According to ML-r2SCAN, a CsBa5Ta4Nb2O18(212) slab (#47) has a surface energy per unit area of 1.22 J m⁻².
At the ML-r2SCAN level, BeZr2SiTe2 (#115) shows a bulk modulus B_0 of 39.6 GPa.
At the ML-r2SCAN+rVV10 with HSE06 band edges level, Fm-3m ThP(100) on I-42d CaGeN2(110) (remark: this method failed a lab check) shows an n-type Schottky barrier height of 1.72 eV.
At the ML-r2SCAN level, a CoZn2Si(10-1) slab (#1) shows a work function of 4.44 eV.